# Approximate values from a learned model for known or invented materials (not calculations)

Zn(0001) contact to monolayer Sb2Te3 | ML-r2SCAN+rVV10 with HSE06 band edges (remark: this method failed a lab check) | n-SBH: -0.18 eV
Sc3HfZrYN4 in P63mc | ML-r²SCAN | formation energy per atom: -1.66 eV atom⁻¹
tetragonal Ba2PbO4(001)/tetragonal CdAs2(110) junction | ML-r2SCAN+rVV10 with HSE06 band edges | valence band offset (Ba2PbO4 relative to CdAs2): -1.88 eV
ordered SnTe0.5Se0.5 in Pmc21 | ML-HSE06 | ε_inf: 19.3